Rough figures, taken from calculations and perturbed at random.

With approximate hybrid DFT (HSE06), the binding energy (positive if they attract) (Fermi level at the host's own trapped hole's level) for Ga on Hf's site next to Y on Hf's site in HfZrO4 (Pc, an ordered alloy) (remark: the host may rearrange around Ga_Hf–Y_Hf(+2); the host may rearrange around Ga_Hf(+1); the host may rearrange around Y_Hf(+1)) is about 1.3 eV.
Here the binding energy (positive if they attract) (O_P(+1) + Te_P(+1) → O_P–Te_P(+2)) for a Te–O defect pair (Te$_{P}$–O$_{P}$) in GaP (gallium phosphide) is given by approximate DFT (r2SCAN) as 0.03 eV.
The predicted binding energy (positive if they attract) (Al_Si(-1) + S_O(0) → Al_Si–S_O(-1)) for a S–Al defect pair (S$_{O}$–Al$_{Si}$) in alpha-quartz silica, using approximate DFT (r2SCAN), is 0.12 eV.
For the binding energy (positive if they attract) (Fermi level at the valence band's top) of a N–Li defect pair (N$_{Se}$–Li$_{Zn}$) in ZnSe (zinc selenide) (remark: the host may rearrange around Li_Zn–N_Se(+1)), approximate hybrid DFT (HSE06) yields 0.55 eV.
Next is a F–F defect pair (F$_{i}$–F$_{O}$) in monoclinic zirconia (remark: F_O–F_i can rearrange into a lower defect; the host may rearrange around F_i(0); F_i can rearrange into a lower defect), where approximate hybrid DFT (HSE06) puts the binding energy (positive if they attract) (F_O(+1) + F_i(0) → F_O–F_i(+1)) at 0.18 eV.
Approximate hybrid DFT (HSE06) puts the binding energy (positive if they attract) (Mg_Hf(+1) + Y_Hf(-1) → Mg_Hf–Y_Hf(0)) for Mg on Hf's site next to Y on Hf's site in monoclinic HfO2 (P21/c) (remark: the host may rearrange around Mg_Hf(+1)) at about 0.25 eV.
Within approximate DFT (r2SCAN), the binding energy (positive if they attract) (P_Se(-1) + Re_W(+1) → P_Se–Re_W(0)) for a Re–P defect pair (Re$_{W}$–P$_{Se}$) in 2H-tungsten diselenide (P6$_{3}$/mmc) (remark: the donor level of Re_W is probably too deep) comes to about 0.5 eV.
Approximate PBE0 | a Ti–La defect pair (Ti$_{Hf}$–La$_{Hf}$) in ordered Hf$_{0.5}$Zr$_{0.5}$O$_{2}$ (Pc, ordered alloy structure) | binding energy (positive if they attract) (La_Hf(-1) + Ti_Hf(-1) → La_Hf–Ti_Hf(-2)) | about -0.53 eV
If you need the binding energy (positive if they attract) (Al_Zn(+1) + Mg_Zn(0) → Al_Zn–Mg_Zn(+1)) for a Mg–Al defect pair (Mg$_{Zn}$–Al$_{Zn}$) in ZnO (zinc oxide), approximate hybrid DFT (HSE06) gives about 0.09 eV.
